Surrogate-model predictions

ML-r2SCAN+rVV10 run on Pd(001) on Ta2Si(112) (CuAl2 structure) (remark: this method has passed no lab check, and failed one on pairs that react) finished: separation work = 4.55 J m⁻²
ML-r2SCAN+rVV10 run on P6/mmm LaGa2(0001) on Fm-3m Yb(111) finished: ideal work of separation (W_sep) = 2.24 J m⁻²
ML-r2SCAN+rVV10 run on LaSeF(10-10) deposited on Ba2ZrO4(001) finished: ideal work of separation (W_sep) = 0.85 J m⁻²
ML-r2SCAN+rVV10 run on Ru(0001)/TiN(001) (rock salt type) (remark: this method has passed no lab check, and failed one on pairs that react) finished: separation work = 2.77 J m⁻²
ML-r2SCAN+rVV10 run on CeO2(111) deposited on Bi2Te2Se(0001) finished: ideal work of separation (W_sep) = 0.31 J m⁻²
ML-r2SCAN+rVV10 run on ScF3(100) deposited on RbN3(112) finished: ideal work of separation (W_sep) = 0.82 J m⁻²
ML-r2SCAN+rVV10 run on SnF3(100) deposited on LuNiSb(100) finished: ideal work of separation (W_sep) = 1.01 J m⁻²
ML-r2SCAN+rVV10 run on Lu(10-10) deposited on PrAlO3(01-12) (remark: this method failed a lab check: work of separation) finished: ideal work of separation (W_sep) = 2.24 J m⁻²